Predictions of a model fitted to DFT for materials that may not exist (not first-principles results).

| crystal | symmetry | system | method | remark | result |
|---|---|---|---|---|---|
| LiZn(TeO4)Cl | Pnma | (100) surface, from the bulk band edges | ML-DFT (r2SCAN) | - | ionization potential 8.0 eV |
| LiCl (100)/AlGaN2 (100) [wurtzite (11-20)] heterostructure | - | - | ML-r²SCAN+rVV10 with HSE06 band edges | - | valence band offset (LiCl relative to AlGaN2) -2.3 eV |
| rhombohedral Al2FeGe4Ru | #166 | Fe–Ge antisite pair, charge: 0 | ML-DFT (r2SCAN) | - | E_f (close antisite pair) 1.7 eV |
| tetragonal Sr2MgN2 | #139 | (001)-oriented surface | ML-DFT (r2SCAN) | - | γ_surf 0.7 J/m² |
| InGaSb (In content 56.25%)–In0.0625Al0.625Ga0.3125Sb heterointerface grown on GaSb(001) | - | - | ML-HSE06 + SOC | this method failed a lab check | valence band offset (In0.5625Ga0.4375Sb relative to In0.0625Al0.625Ga0.3125Sb) 0.4 eV |
| rhombohedral VSeF6 | #148 | v_F (q = 0) center, fluorine-rich environment | ML-r²SCAN+U | - | formation energy 3.5 eV |
| HfSiO4 | I41/a | N on O's site | ML-r²SCAN with HSE06 band edges | further charges may be stable | (+/0) defect level above the top of the valence band 1.4 eV |
| CdScO3 | R-3 | - | ML-DFT (r2SCAN) | - | B_0 146 GPa |
| orthorhombic V5GeAu2 | #69 | (001)-oriented surface | ML-DFT (r2SCAN) | - | vacuum work function 4.6 eV |
| monoclinic AgCuBeSiTe4 | #3 | H_i center | an ML model of the study of a defect (r²SCAN, against HSE06's band edges) | further charges may be stable | ΔH_f of the defect at E_F = E_VBM + E_g/2 in its most favorable growth limit 1.4 eV |
| orthorhombic Cs2KYF6 | #44 | - | ML-DFT (r2SCAN) | - | static ε_r 8 |
| monoclinic Ba7Mg9In2B6O18F20 | #12 | - | ML-DFT (r2SCAN) | - | hole effective mass 12 m_0 |
| a-La73Sb13As10Ge4 | - | - | ML-r²SCAN+rVV10 | a learned potential made the glass | Young's modulus E 38 GPa |
| orthorhombic Fe3ZnC | #63 | - | ML-DFT (r2SCAN) | - | ρ(300 K) 44 uOhm cm |
| HfTe2–MoTe2 monolayer interface | - | - | ML-r²SCAN+rVV10 | - | unrelaxed interfacial cleavage energy 0.3 J/m² |
| trigonal Zn7Ga2HgTe13 | #147 | Te_Hg center | ML-r²SCAN+rVV10 with HSE06 band edges | further charges may be stable | (+/0) defect level above the top of the valence band 0.4 eV |